Estimated by a model fitted to DFT

tetragonal PdHg(110)/tetragonal Cr5B3(112) stack by ML-predicted r²SCAN+rVV10 → work of separation W_sep 2.91 J m⁻²
cubic MgAl2O4(111)/palmierite-type Ba3V2O8(0001) stack by ML-predicted r²SCAN+rVV10 → work of separation W_sep 2.26 J m⁻²
fcc Ag(111)/orthorhombic PtGe(011) stack by ML-predicted r²SCAN+rVV10 → work of separation W_sep 1.74 J m⁻²
hexagonal Al5C3N(0001)/trigonal CaMg2As2(0001) stack by ML-predicted r²SCAN+rVV10 → work of separation W_sep 0.65 J m⁻²
Cmcm Pd3S(110) on P-3m1 Ni2In3(01-11) by ML-predicted r²SCAN+rVV10 → work of separation W_sep 2.83 J m⁻²
Fm-3m Cs2SnCl6(110) on Ama2 Sr2SnS4(010) by ML-predicted r²SCAN+rVV10 → work of separation W_sep 0.26 J m⁻²
tetragonal ScVO4(100)/trigonal BiPO4(0001) stack by ML-predicted r²SCAN+rVV10 → work of separation W_sep 0.86 J m⁻²
fcc Ag(111)/tetragonal Sr3Ti2O7(001) stack by ML-predicted r²SCAN+rVV10 (remark: this method failed a lab check: work of separation) → work of separation W_sep 0.7 J m⁻²